crystal, space group, case, functional, remark, result
(101) Au1 Mg1 Pt1 surface, "P4/nmm, #129", -, "ML-BEEF-vdW, on RPBE's structures", -, adsorption energy of H by BEEF-vdW -0.33 eV
O5 Sr3 Ti1, "P4/mmm, #123", at a temperature of 300 K, ML-DFT-r2SCAN, -, isotopically pure lattice thermal conductivity 2.61 W/(m K)
AgIn5Te8, P-42m, -, ML-DFT-HSE06, -, predicted band gap 1.07 eV
KBr(001) with a Re(0001) overlayer, -, -, ML-r2SCAN+rVV10, this method failed a lab check, work of separation 0.47 J/m²
(001) Cd1 Ge7 In16 Te32 surface, "I-4, #82", -, ML-DFT-r2SCAN, -, ionization potential 5.10 eV
silver(II) fluoride, "Pna2₁, #33", -, ML-DFT-r2SCAN, -, mean electron mass 4.6 electron masses
46In₂O₃–30.7TiO₂–23.4GeO₂ glass (mol%), -, -, ML-r2SCAN+rVV10, a learned potential made the glass, density 5.94 g/cm³
Nb3 Se8 W1, "Cm, #8", -, ML-DFT-HSE06, -, predicted band gap 0.00 eV
Ta3Nb3C5, Cm, (110) surface, ML-DFT-r2SCAN, -, surface energy 2.59 J/m²
Hg3 I2 Te2, "C2/c, #15", I monovacancy, ML-DD-RSH-CAM, further charges may be stable, transition level above valence band (0/-1) 1.84 eV
magnesium gallate, "Pbcm, #57", -, ML-r2SCAN0, without LO-TO splitting, top optical phonon 768 cm⁻¹
rhombohedral Ga₂O₃(0001)/Mg₃Sb₂(0001) stack, -, -, ML-r2SCAN+rVV10, this method failed a lab check, work of separation 1.99 J/m²